formula  symmetry  system  method  remark  result
amorphous 60.7Al2O3–36.1SiO2–3.3Y2O3 (mol%)  -  -  an ML model of a learned potential  -  mass density 2.87 g/cc
CuInSiTe4  I-4  neutral Te vacancy, Te-rich  ML-DFT-HSE06  -  energy of formation 2.06 eV
amorphous Ta52Hf24Si24 oxide  -  -  ML-r²SCAN+rVV10  a learned potential made the glass  formation energy -3.15 eV/atom
Ca4Hf4AlBN4  R-3m  -  ML-DFT-r2SCAN  -  bulk resistivity at room temperature 29.6 μΩ·cm
HfAl3 deposited on H-terminated diamond (001)  -  -  ML-r²SCAN with HSE06 band edges  this method failed a lab check  n-type Schottky barrier 4.87 eV
1L BiOI supported on Pt (111)  -  -  ML-r²SCAN+rVV10 with HSE06 band edges  this method failed a lab check  n-type Schottky barrier -0.13 eV
junction between Al0.9375Ga0.0625As and Al0.1875Ga0.8125As0.125P0.875, pseudomorphic on In0.25Ga0.75As(001)  -  -  ML-HSE06 with spin–orbit coupling  this method failed a lab check  valence band step from Al0.1875Ga0.8125As0.125P0.875 to Al0.9375Ga0.0625As -0.25 eV
junction between In0.875Ga0.125As and In0.3125Ga0.6875Sb, pseudomorphic on InAs(001)  -  -  ML-HSE06 with spin–orbit coupling  this method failed a lab check  conduction band step from In0.875Ga0.125As to In0.3125Ga0.6875Sb 0.80 eV
Li2Mg3Al3Te6P2  P1  at 300 K  ML-r²SCAN+rVV10  -  kL (no isotope scattering) 4.6 W/m-K
Rh (111)–ZrO2 (110) (polar orthorhombic hafnia structure) interface  -  -  ML-r²SCAN+rVV10 with HSE06 band edges  -  n-type Schottky barrier 2.63 eV
GaZr on a ZrO2 substrate, with 7 interfacial O atoms per nm²  -  -  ML-DFT-r2SCAN  a learned potential made the glass  rigid work of separation 3.42 J m⁻²
CdCaGeO4  Pnma  (001) surface  ML-r²SCAN+U+rVV10  -  VBM depth below vacuum 6.19 eV